Estimates for ideal, clean interfaces

Within surrogate r²SCAN+rVV10, Fm-3m TbTe(100) on F-43m GaAs(100) (remark: this method failed a lab check: work of separation) is found to have an interface separation energy of 1.07 J/m^2. Within surrogate r²SCAN+rVV10, SrTe (100) on a RuSi (100) substrate is found to have an interface separation energy of 1.48 J/m^2. Within surrogate r²SCAN+rVV10, the Ti (0001)/SnO (001) interface (remark: this method failed a lab check: a work of adhesion's change between two substrates) is found to have a work of interfacial separation per unit area of 1.49 J/m^2. Within surrogate r²SCAN+rVV10, MgAu (111) on an YPd<sub>3</sub> (110) substrate is found to have an interface separation energy of 3.09 J/m^2. Within surrogate r²SCAN+rVV10, Fm-3m TiC(100) on P63/mmc Ti2AlC(0001) is found to have an interface separation energy of 4.1 J/m^2. Within surrogate r²SCAN+rVV10, P42/mnm GeO2(100) on Fm-3m NiO(100) is found to have an interface separation energy of 1.13 J/m^2. Within surrogate r²SCAN+rVV10, Sc<sub>5</sub>Ge<sub>3</sub> (0001) on a CaMg<sub>2</sub>Sb<sub>2</sub> (0001) substrate (remark: this method failed a lab check: work of separation) is found to have an interface separation energy of 2.09 J/m^2. P4/nmm LiOH(001) on P-421m BaS3(001) was studied in surrogate r²SCAN+rVV10, where its interface separation energy equals 0.17 J/m^2. Within surrogate r²SCAN+rVV10, ScAl<sub>3</sub> (111) on a TlBr (110) substrate (remark: this method failed a lab check: work of separation) is found to have an interface separation energy of 0.65 J/m^2. Within surrogate r²SCAN+rVV10, PtTe<sub>2</sub> (0001) on a ZnGa<sub>2</sub>O<sub>4</sub> (111) substrate (remark: this method failed a lab check: work of separation) is found to have an interface separation energy of 0.83 J/m^2. Imma BaAg2(011) on P21/c Mg3P2O8(011) was studied in surrogate r²SCAN+rVV10 (remark: this method failed a lab check: work of separation), where its interface separation energy equals 0.66 J/m^2. hexagonal YSi<sub>2</sub> (11-20) on a PaAs<sub>2</sub> (001) substrate was studied in surrogate r²SCAN+rVV10, where its interface separation energy equals 1.03 J/m^2. Within surrogate r²SCAN+rVV10, the Cr (110)/TiC (001) interface (remark: this method has passed no lab check, and failed one on pairs that react) is found to have a work of interfacial separation per unit area of 3.48 J/m^2. Within surrogate r²SCAN+rVV10, RbLaSe<sub>2</sub> (0001) on a ZnTe (111)B substrate is found to have an interface separation energy of 0.47 J/m^2. NbIr (101) on a VB<sub>2</sub> (10-12) substrate was studied in surrogate r²SCAN+rVV10, where its interface separation energy equals 4.57 J/m^2. Within surrogate r²SCAN+rVV10, Bi<sub>2</sub>Te<sub>3</sub> (0001) on a ZrSe<sub>3</sub> (001) substrate is found to have an interface separation energy of 0.29 J/m^2.